Estimates, from a fitted model

# ML-estimated workfunction [eV]; ML-estimated formation enthalpy [eV per atom]; ML-estimated melting temperature [kelvins]; ML-estimated Debye temperature Θ_D [kelvin]; ML-estimated volume per atom [Å³/atom]
YbGe3 = 4.0 -0.45 1107 292 19.58
ytterbium thulium oxide (YbTmO₃) = 3.9 -3.9 2613 400 13.35
strontium cobalt oxide (SrCoO₂) = 3.2 -2.2 1821 362 14.47
gadolinium oxide (GdO₆) (Pm3̄m) = 5.3 -1.1 699 264 14.53
InS₃Cu₃ = 4.8 -0.47 1158 252 17.97
Hg₂Pd intermetallic = 4.4 -0.24 837 166 20.9
cesium scandium iodide (CsScI₄) = 4.0 -1.6 906 110 44.0
CaHo intermetallic = 2.9 -0.02 1241 185 36.3